Estimated by a model fitted to DFT

[estimated r2SCAN+rVV10] cubic Al(100) grown on SnSe(111) (Cmcm) (remark: this method failed a lab check: work of separation): ideal work of separation = 0.88 J/m²
[estimated r2SCAN+rVV10] trigonal SrMg2As2(0001) grown on cubic AgCl(110): ideal work of separation = 1.25 J/m²
[estimated r2SCAN+rVV10] cubic LuS(100) grown on rhombohedral Ni3S2(10-11): ideal work of separation = 1.8 J/m²
[estimated r2SCAN+rVV10] Cmmm Nb5B6(010) on Ibam Ba2ZnAs2(010) (remark: this method failed a lab check: work of separation): ideal work of separation = 2.01 J/m²
[estimated r2SCAN+rVV10] orthorhombic CaTiO3(100) grown on monoclinic Y2Si2O7(110): ideal work of separation = 1.02 J/m²
[estimated r2SCAN+rVV10] R-3c LaAlO3(10-14) on R-3c Cr2O3(01-12): ideal work of separation = 1.45 J/m²
[estimated r2SCAN+rVV10] Pa-3 SrN2O6(110) on P-43m Cu3TaSe4(110): ideal work of separation = 0.56 J/m²
[estimated r2SCAN+rVV10] cubic ScNi2(111) grown on cubic Ge(111) (remark: this method failed a lab check: work of separation): ideal work of separation = 2.77 J/m²
[estimated r2SCAN+rVV10] P6/mmm TaB2(10-12) on Cmcm BaPd(010): ideal work of separation = 2.26 J/m²
[estimated r2SCAN+rVV10] hexagonal Ti(10-10) grown on orthorhombic RuB2(001): ideal work of separation = 6.5 J/m²
[estimated r2SCAN+rVV10] cubic HfC(100) grown on tetragonal NbAs(103): ideal work of separation = 1.55 J/m²
[estimated r2SCAN+rVV10] cubic LaNi2(110) grown on hexagonal Ti(10-11): ideal work of separation = 3.56 J/m²
[estimated r2SCAN+rVV10] tetragonal In(101) grown on hexagonal Pm(0001): ideal work of separation = 2.11 J/m²
[estimated r2SCAN+rVV10] cubic BeSe(100) grown on cubic NaI(100): ideal work of separation = 0.38 J/m²
[estimated r2SCAN+rVV10] C2/m TaTe2(20-1) on Fm-3m Cs2ZrCl6(111) (remark: this method failed a lab check: work of separation): ideal work of separation = 0.26 J/m²
[estimated r2SCAN+rVV10] orthorhombic NiB(111) grown on tetragonal NbAs(101): ideal work of separation = 2.78 J/m²